Estimates for ideal, clean interfaces

At the estimated r2SCAN+rVV10 level, P4/mmm TaRu(110) on I-42d ZnGeP2(101) (remark: this method failed a lab check: work of separation) shows a work of separation of 2.88 J/m². According to estimated r2SCAN+rVV10, Sb(0001) on SrMoO3(110) (cubic perovskite structure) (remark: this method has passed no lab check, and failed one on pairs that react) has a work of separation of 0.55 J/m². According to estimated r2SCAN+rVV10, Co2MnSi(111) grown on trigonal Pr2O3(01-11) (remark: this method failed a lab check: work of separation) has a work of separation of 2.04 J/m². According to estimated r2SCAN+rVV10, Ta2O5(100) grown on SnS2(0001) has a work of separation of 0.24 J/m². According to estimated r2SCAN+rVV10, Tc(10-11) grown on MgAg(110) has a work of separation of 3 J/m². At the estimated r2SCAN+rVV10 level, I41/amd Mo2N(101) on F-43m AlSb(110) (remark: this method failed a lab check: work of separation) shows a work of separation of 3.2 J/m². According to estimated r2SCAN+rVV10, V6C5(0001) grown on TaB2(10-11) has a work of separation of 4.37 J/m². According to estimated r2SCAN+rVV10, Y3Ge5(010) grown on BaMg2As2(10-11) (remark: this method failed a lab check: work of separation) has a work of separation of 0.74 J/m². At the estimated r2SCAN+rVV10 level, Cmcm Zr3AlN(001) on Pm-3n Mo3Si(111) shows a work of separation of 4.02 J/m². At the estimated r2SCAN+rVV10 level, TaAs2(20-1) grown on Sr2Sn(001) (remark: this method failed a lab check: work of separation) shows a work of separation of 1.59 J/m². At the estimated r2SCAN+rVV10 level, hexagonal La(0001) grown on ErMg(100) shows a work of separation of 1.94 J/m². According to estimated r2SCAN+rVV10, Pd4S(100) grown on Ba3SnO(110) has a work of separation of 1.88 J/m². According to estimated r2SCAN+rVV10, ZrB12(111) grown on Tl2O(0001) (remark: this method failed a lab check: work of separation) has a work of separation of 0.8 J/m². At the estimated r2SCAN+rVV10 level, Pm-3m ZrRu(100) on P4/nmm NdOBr(001) (remark: this method failed a lab check: work of separation) shows a work of separation of 0.78 J/m². At the estimated r2SCAN+rVV10 level, BeTe(100) grown on InP(100) shows a work of separation of 1.83 J/m². At the estimated r2SCAN+rVV10 level, Sb(0001) on a LaInO3(010) substrate (remark: this method failed a lab check: a work of adhesion's change between two substrates) shows a work of separation of 1.16 J/m². At the estimated r2SCAN+rVV10 level, Sr(111) on a TiAl-ended Ti3AlN(111) substrate (remark: this method has passed no lab check, and failed one on pairs that react) shows a work of separation of 1.71 J/m². At the estimated r2SCAN+rVV10 level, Ti2AlN(0001) grown on Tc(0001) shows a work of separation of 5.27 J/m². At the estimated r2SCAN+rVV10 level, BaMoO3(100) grown on CrO2(100) shows a work of separation of 2 J/m². At the estimated r2SCAN+rVV10 level, RbDyO2(0001) grown on LaYO3(001) shows a work of separation of 0.29 J/m². According to estimated r2SCAN+rVV10, SnO2(110) grown on CeO2(110) has a work of separation of 1.3 J/m². According to estimated r2SCAN+rVV10, R-3m Sr3P2O8(01-12) on Fm-3m NdN(100) has a work of separation of 0.86 J/m². According to estimated r2SCAN+rVV10, Fm-3m Pb(111) on P-3m1 PdTe2(0001) has a work of separation of 0.9 J/m². At the estimated r2SCAN+rVV10 level, Nb(110) on a Sr-ended SrZrO3(010) substrate (remark: this method failed a lab check: a work of adhesion's change between two substrates) shows a work of separation of 1.29 J/m².